At the ML-r²SCAN level, the (109) facet of Pr$_{2}$SbO$_{2}$ (No. 139) shows an E$_{ad}$ of O using r²SCAN of -0.6 eV.
At the ML-r²SCAN level, CuAgO$_{4}$ (No. 143) shows a plasma frequency of 1.5 eV.
According to ML-HSE, the (221) facet of Ge$_{4}$AlRuO$_{8}$ (No. 65) (from the bulk band edges) has an ionization energy of 5.7 eV.
According to ML-r2SCAN+rVV10, Si$_{0.51}$Al$_{0.26}$Ba$_{0.23}$O$_{1.64}$ glass (remark: a learned potential made the glass) has a density (d) of 3.3 g/cc.
According to ML-r2SCAN, quasi-harmonic to first order, Mg$_{2}$SnSiP$_{4}$ (No. 82) has a direction-averaged linear expansion coefficient α$_{L}$(300 K) computed with the r2SCAN functional of 4 ppm/°C.
At the ML-r²SCAN level, the silicon (111)/ErPt$_{2}$ interface shows an interfacial energy γ of -0.1 J/m^2.
According to ML-HSE, Sm replacing Mg in MgHgZn2Se4 (No. 121) (remark: further charges may be stable; 4f levels left out) has a trap level E$_{t}$ − E$_{v}$ (0/+) of 2.0 eV.
According to ML-r2SCAN, quasi-harmonic to first order, Os$_{7}$RuAs$_{8}$ (No. 146) has a direction-averaged linear expansion coefficient α$_{L}$(300 K) computed with the r2SCAN functional of 5 ppm/°C.
At the ML-r2SCAN+rVV10 with HSE06 band edges level, P-3m1 MgCl2(0001) on I-42m Zr3GeO8(101) shows a VBM of the film relative to the substrate of -2.0 eV.
According to ML-r2SCAN+rVV10, the (111) facet of Os$_{2}$WAl (No. 225) has an E$_{vac}$ − E$_{F}$ of 4.9 eV.
At the ML-r²SCAN level, the (101) facet of SrCaSn (No. 62) (from the bulk band edges) shows an ionization energy of 3.0 eV.
According to ML-r²SCAN, KAl$_{2}$TlAs$_{2}$S$_{7}$ (No. 12) has a bulk elastic modulus of 18 GPa.